Predictions of a model fitted to DFT for possibly hypothetical materials (not calculations).

Within ML-r2SCAN meta-GGA, the (310) BMo6Ru2W3 surface (C2/c) is found to have a work function of 4.50 eV.